Surrogate-model predictions for known or invented materials:

SrTa₄O₁₁ (space group P6₃22, no. 182) / ML-DFT-r2SCAN (remark: without LO-TO splitting) / ω_max(Γ): 923 1/cm
HfBi₈Sb₄O₂₀ (space group P222₁, no. 17) / ML-r2SCANh (remark: without LO-TO splitting) / ω_max(Γ): 754 1/cm
CoGa₃ in contact with diamond(111) / ML-DFT-r2SCAN / interface energy: 3.30 J m⁻²
Cu₂PbSiTe₃S (space group Cm, no. 8), at 300 K / ML-r2SCAN+rVV10 / κL (isotopically pure): 1.26 W m-1 K-1
Sr₂Hf₇Nb₆C₇O₃ (space group P3m1, no. 156) / ML-DFT-r2SCAN / G-modulus: 109 GPa
amorphous Te65Ti13Ba11Bi11 oxide / ML-r2SCAN+rVV10 (remark: a learned potential made the glass) / formation energy: -1.62 eV/atom
MgTi6Al (space group P4/mmm) / ML-DFT-r2SCAN / formation enthalpy: -0.06 eV/atom
SrTiO₃ (space group I4/mcm, no. 140), Sr interstitial / ML-r2SCAN with HSE06 band edges (remark: further charges may be stable) / trap level Et − Ev (+1/0): 3.41 eV
face-centered cubic Mo, single selenium impurity atom / ML-DFT-r2SCAN / E_sol relative to the pure solute element: 1.45 eV
VZn₆Ir (space group P4/mmm, no. 123) / ML-DFT-r2SCAN / bulk modulus: 131 GPa
BiPbTe₃ (space group P3̄1m, no. 162) / ML-r2SCAN and r2SCAN+rVV10 / clamped-ion dielectric permittivity ε(∞): 19.8
K4NaNb3N4O18 (space group Pc), (10-1) surface / ML-DFT-r2SCAN / surface energy σ: 0.34 J m⁻²
Fe₃Co₅Si (space group P31m, no. 157) / ML-DFT-r2SCAN / G-modulus: 102 GPa
Ag₄Sn₂Te₅ (space group R3̄m, no. 166) / ML-r2SCAN+rVV10 / free-carrier plasma frequency: 2.61 eV
CsP₂O₄(IO₃)₃ (space group Pbcm, no. 57) / ML-DFT-r2SCAN / electron band mass: 1.55 m₀
amorphous Fe69Zr15Co11W5 / ML-DFT-r2SCAN (remark: a learned potential made the glass) / mass per unit volume: 8.29 g/cm^3
In₀.₆₂₅Al₀.₃₇₅As₀.₆₈₇₅Sb₀.₃₁₂₅/InₓGa₁₋ₓSb (x = 0.1875) heterostructure, (001) orientation, at the in-plane lattice constant of GaSb / ML-HSE06 + spin-orbit coupling (remark: this method failed a lab check) / ΔEv (In₀.₆₂₅Al₀.₃₇₅As₀.₆₈₇₅Sb₀.₃₁₂₅ relative to In₀.₁₈₇₅Ga₀.₈₁₂₅Sb): -0.55 eV
Y₂FeO₂ (space group I4/mmm, no. 139), (Fe_Y + Y_Fe) defect complex, charge: 0 / ML-DFT-r2SCAN / antisite pair formation energy (nearby sites): 5.56 eV
Ta₂AlPt₉ (space group R3̄m, no. 166), (Pt_Ta + Ta_Pt) defect complex, charge: 0 / ML-DFT-r2SCAN / antisite pair formation energy (nearby sites): 1.53 eV
Fd3̄m Ge(111)/P2₁/c Sr₂B₂O₅(001) heterojunction / ML-r2SCAN+rVV10 with HSE06 band edges / ΔEv (Ge relative to Sr₂B₂O₅): 3.94 eV
Ti₃Au–amorphous Al₂O₃ interface / ML-DFT-r2SCAN (remark: a learned potential made the glass) / unrelaxed Wad: 2.87 J m⁻²
CoAg2RhSe4 (space group P21) / ML-DFT-r2SCAN / electron band mass: 1.04 m₀
Fe₂VAs(331) slab (space group Fm3̄m, no. 225) / ML-RPBE / adsorption energy of atomic nitrogen at the GGA-RPBE level: -1.23 eV
PdTi–amorphous SiO₂ interface / ML-DFT-r2SCAN (remark: a learned potential made the glass) / unrelaxed Wad: 1.71 J m⁻²